Estimated by a model fitted to DFT

estimated HSE06 predicts that one S atom in place of a host O atom directly beside the K-on-Hf substitution in monoclinic HfO2 (remark: shallow levels aren't counted) has a thermodynamic charge transition level (-1/-3) from the valence band of 3.02 eV.